Estimated by a model fitted to DFT

compound; method; remark; work of separation W_sep [J m⁻²]
Cmcm HfSi2(010)/F-43m BN(110) stack; surrogate r²SCAN+rVV10; this method failed a lab check: work of separation; 2.2